Output of a DFT surrogate for known or invented materials

Cu₉Be₄RbSi₄B₂S₂₀ (space group I4̄) by ML-HSE06 → estimated E_gap 3.2 eV
BaAlPoO₆ (space group C2) by ML-HSE06 → estimated E_gap 1.5 eV
(SF₆)₇(PF₆) (space group Im3̄m) by ML-HSE06 → estimated E_gap 0.0 eV
cesium silver tungsten oxide Cs₃AgW₂O₈ (space group C2/c) by ML-G0W0 with spin-orbit coupling → estimated E_gap 6.0 eV
CeRuO3 (space group Pnma) by ML-HSE06 → estimated E_gap 1.3 eV
TlAg3Ga6SiTe13 (space group R3) by an ML model of an optimally tuned hybrid with spin-orbit coupling → estimated E_gap 1.6 eV
Ba₂Bi₂O₂Se₃ (space group C2/m) by ML-HSE06 → estimated E_gap 1.9 eV
potassium barium selenide K₂BaSe₂ (space group P1) by ML-HSE06 → estimated E_gap 3.1 eV
lithium beryllium oxide Li₄Be₃O₅ (space group C2) by ML-evGW0 → estimated E_gap 9.6 eV
silver nickel rhodium selenide AgNiRhSe₄ (space group Cm) by ML-HSE06 → estimated E_gap 0.0 eV
manganese beryllium carbide Mn₂Be₂C₃ (space group P6₃/mmc) by ML-HSE06 → estimated E_gap 0.0 eV
scandium beryllium indium oxide ScBe₈In₇O₂₀ (space group Ima2) by ML-evGW0 → estimated E_gap 4.5 eV